ML estimates for real and hypothetical materials

| compound | functional | remark | band offset VBM(film) − VBM(substrate) [eV] |
|---|---|---|---|
| cubic CrN (100)/thortveitite-type Lu2Si2O7 (010) stack | ML-r2SCAN+rVV10 with HSE06 band edges | - | 2.65 |
| rhombohedral InBO3 (10-11)/tetragonal SnO2 (100) stack | ML-r2SCAN+rVV10 with HSE06 band edges | - | 0.44 |
| perovskite LaLuO3 (100)/PbFCl-type NdSF (001) stack | ML-r2SCAN+rVV10 with HSE06 band edges | 4f levels left out | -1.03 |
| P21/c Bi2O3(010) on P63/mmc AgCoO2(0001) | ML-r2SCAN+rVV10 with HSE06 band edges | - | -0.95 |
| cubic KCl (110)/tetragonal PrOBr (001) stack | ML-r2SCAN+rVV10 with HSE06 band edges | 4f levels left out | 0.08 |
| tetragonal Si3Ge (110) [diamond structure (100)]/monoclinic Ga2O3 (100) stack | ML-r2SCAN+rVV10 with HSE06 band edges | - | 3.68 |
| Fd-3m Si(110) on Pnna GeAsSe(001) | ML-r2SCAN+rVV10 with HSE06 band edges | - | 0.73 |
| P42/mnm MgF2(101) on P4/nmm BiOF(001) | ML-r2SCAN+rVV10 with HSE06 band edges | - | -2.13 |
| cubic SrTe (100)/kesterite Cu2ZnSnS4 (001) stack | ML-r2SCAN+rVV10 with HSE06 band edges | - | 0.00 |
| Pm-3m BaZrO3(100) on F-43m BeS(110) | ML-r2SCAN+rVV10 with HSE06 band edges | - | -0.37 |
| monoclinic Te2O5 (001)/cubic CdSe (110) stack | ML-r2SCAN+rVV10 with HSE06 band edges | - | -2.27 |
| cuprite Cu2O (111)/TiO2 (110) [P4_2/mnm] stack, fit 2 | ML-r2SCAN+rVV10 with HSE06 band edges | - | 2.17 |